Machine-learning estimates for known or invented materials (not simulated directly)

Calculations on SrSnO3/SrHf0.25Sn0.75O3 on PbTiO3(001) with an ML model of a dielectric-dependent hybrid+SOC (remark: this method failed a lab check) yield an electron barrier from the first layer into the second of 1.05 eV. With an ML model of a dielectric-dependent hybrid+SOC, we obtain for the NaNb0.75Sb0.25O3–KTa0.5Nb0.5O3 heterointerface on a (001) SrTiO3 substrate (remark: this method failed a lab check) an electron barrier from the first layer into the second of -0.23 eV. With an ML model of a dielectric-dependent hybrid+SOC, we obtain for the Y0.5Bi0.5InO3–PbSn0.5Ti0.5O3 heterointerface on a (001) YSc0.25In0.75O3 substrate (remark: this method failed a lab check) an electron barrier from the first layer into the second of -0.95 eV. With an ML model of a dielectric-dependent hybrid+SOC, we obtain for SrZrO3/SrZr0.75Ti0.25O3 on PrScO3(001) (remark: this method failed a lab check) an electron barrier from the first layer into the second of -0.94 eV. With an ML model of a dielectric-dependent hybrid+SOC, we obtain for the Sr0.5Pb0.5Hf0.75Sn0.25O3–Sr0.5Ca0.5ZrO3 heterointerface on a (001) Ba0.5Pb0.5Hf0.75Sn0.25O3 substrate (remark: this method failed a lab check) an electron barrier from the first layer into the second of 0.45 eV. With an ML model of a dielectric-dependent hybrid+SOC, we obtain for the PbHf0.25Ge0.75O3–Sr0.5Pb0.5Sn0.75Ge0.25O3 heterointerface on a (001) SrTiO3 substrate (remark: this method failed a lab check) an electron barrier from the first layer into the second of -0.36 eV. With an ML model of a dielectric-dependent hybrid+SOC, we obtain for the β-In0.5Ga1.5O3–β-Al0.75Ga1.25O3 heterointerface on a (−201) β-Al0.25Ga1.75O3 substrate (remark: this method failed a lab check) an electron barrier from the first layer into the second of 0.81 eV. With an ML model of a dielectric-dependent hybrid+SOC, we obtain for the KTaO3–Ba0.5Ca0.5HfO3 heterointerface on a (001) SrSnO3 substrate (remark: this method failed a lab check) an electron barrier from the first layer into the second of 2.05 eV. Calculations on the β-AlGaO3–β-Al1.5Ga0.5O3 heterointerface on a (001) β-Al0.75Ga1.25O3 substrate with an ML model of a dielectric-dependent hybrid+SOC (remark: this method failed a lab check) yield an electron barrier from the first layer into the second of 0.39 eV. With an ML model of a dielectric-dependent hybrid+SOC, we obtain for the LaAlO3–PbZrO3 heterointerface on a (001) LaScO3 substrate (remark: this method failed a lab check) an electron barrier from the first layer into the second of -0.99 eV. Calculations on β-Al1.25Ga0.75O3/β-Al1.5In0.5O3 on β-Al1.25In0.5Ga0.25O3(−201) with an ML model of a dielectric-dependent hybrid+SOC (remark: this method failed a lab check) yield an electron barrier from the first layer into the second of 0.03 eV. With an ML model of a dielectric-dependent hybrid+SOC, we obtain for the K0.5Na0.5Ta0.25Nb0.75O3–YIn0.75Lu0.25O3 heterointerface on a (001) NdScO3 substrate (remark: this method failed a lab check) an electron barrier from the first layer into the second of 2.22 eV. Calculations on the CaHfO3–K0.5Na0.5NbO3 heterointerface on a (001) SrTiO3 substrate with an ML model of a dielectric-dependent hybrid+SOC (remark: this method failed a lab check) yield an electron barrier from the first layer into the second of -3.35 eV. Calculations on the β-In0.25Ga1.75O3–β-Al1.25In0.25Ga0.5O3 heterointerface on a (−201) β-Ga2O3 substrate with an ML model of a dielectric-dependent hybrid+SOC (remark: this method failed a lab check) yield an electron barrier from the first layer into the second of 0.80 eV. Calculations on the LaScO3–BiAl0.5Ga0.5O3 heterointerface on a (001) KTa0.25Sb0.75O3 substrate with an ML model of a dielectric-dependent hybrid+SOC (remark: this method failed a lab check) yield an electron barrier from the first layer into the second of -2.41 eV. Calculations on the SrSnO3–KTaO3 heterointerface on a (001) BaTiO3 substrate with an ML model of a dielectric-dependent hybrid+SOC (remark: this method failed a lab check) yield an electron barrier from the first layer into the second of -0.29 eV. With an ML model of a dielectric-dependent hybrid+SOC, we obtain for PbZr0.25Sn0.75O3/KNbO3 on PbZr0.25Sn0.75O3(001) (remark: this method failed a lab check) an electron barrier from the first layer into the second of -1.38 eV. Calculations on the β-Al1.5Ga0.5O3–β-Al1.5In0.5O3 heterointerface on a (−201) β-AlIn0.25Ga0.75O3 substrate with an ML model of a dielectric-dependent hybrid+SOC (remark: this method failed a lab check) yield an electron barrier from the first layer into the second of -0.23 eV. Calculations on La0.5Bi0.5AlO3/NaNbO3 on LaAl0.75Lu0.25O3(001) with an ML model of a dielectric-dependent hybrid+SOC (remark: this method failed a lab check) yield an electron barrier from the first layer into the second of -1.04 eV. Calculations on the β-Al0.75In0.5Ga0.75O3–β-Ga2O3 heterointerface on a (010) β-Al0.5Ga1.5O3 substrate with an ML model of a dielectric-dependent hybrid+SOC (remark: this method failed a lab check) yield an electron barrier from the first layer into the second of 0.09 eV. Calculations on the BaHf0.5Ti0.5O3–PbHf0.25Sn0.75O3 heterointerface on a (001) Ba0.5Ca0.5HfO3 substrate with an ML model of a dielectric-dependent hybrid+SOC (remark: this method failed a lab check) yield an electron barrier from the first layer into the second of -0.11 eV. With an ML model of a dielectric-dependent hybrid+SOC, we obtain for the PbTiO3–Sr0.5Ca0.5SnO3 heterointerface on a (001) SrZr0.5Sn0.5O3 substrate (remark: this method failed a lab check) an electron barrier from the first layer into the second of 0.25 eV. Calculations on SrSnO3/NaSbO3 on PbHf0.5Ge0.5O3(001) with an ML model of a dielectric-dependent hybrid+SOC (remark: this method failed a lab check) yield an electron barrier from the first layer into the second of -1.61 eV. With an ML model of a dielectric-dependent hybrid+SOC, we obtain for β-Ga2O3/β-Al0.75In0.5Ga0.75O3 on β-Al1.5In0.5O3(−201) (remark: this method failed a lab check) an electron barrier from the first layer into the second of 0.26 eV. Calculations on the Ba0.5Ca0.5Hf0.25Sn0.75O3–KTa0.75Nb0.25O3 heterointerface on a (001) Ba0.5Pb0.5TiO3 substrate with an ML model of a dielectric-dependent hybrid+SOC (remark: this method failed a lab check) yield an electron barrier from the first layer into the second of -1.42 eV. Calculations on the NaTaO3–BaSnO3 heterointerface on a (001) SrTi0.75Ge0.25O3 substrate with an ML model of a dielectric-dependent hybrid+SOC (remark: this method failed a lab check) yield an electron barrier from the first layer into the second of -0.84 eV. With an ML model of a dielectric-dependent hybrid+SOC, we obtain for β-In2O3/β-Al1.25In0.25Ga0.5O3 on β-Al0.75Ga1.25O3(001) (remark: this method failed a lab check) an electron barrier from the first layer into the second of 1.90 eV. With an ML model of a dielectric-dependent hybrid+SOC, we obtain for β-In0.5Ga1.5O3/β-Al0.25In0.5Ga1.25O3 on β-Al0.5In0.25Ga1.25O3(010) (remark: this method failed a lab check) an electron barrier from the first layer into the second of 0.20 eV. Calculations on the SrSn0.25Ti0.75O3–CaHfO3 heterointerface on a (001) YScO3 substrate with an ML model of a dielectric-dependent hybrid+SOC (remark: this method failed a lab check) yield an electron barrier from the first layer into the second of 2.59 eV. With an ML model of a dielectric-dependent hybrid+SOC, we obtain for the KNbO3–Ba0.5Ca0.5HfO3 heterointerface on a (001) LaIn0.5Lu0.5O3 substrate (remark: this method failed a lab check) an electron barrier from the first layer into the second of 2.76 eV. Calculations on the PbTiO3–AgNbO3 heterointerface on a (001) SrTiO3 substrate with an ML model of a dielectric-dependent hybrid+SOC (remark: this method failed a lab check) yield an electron barrier from the first layer into the second of -0.50 eV. Calculations on LaInO3/BaZrO3 on BaSnO3(001) with an ML model of a dielectric-dependent hybrid+SOC (remark: this method failed a lab check) yield an electron barrier from the first layer into the second of 0.08 eV.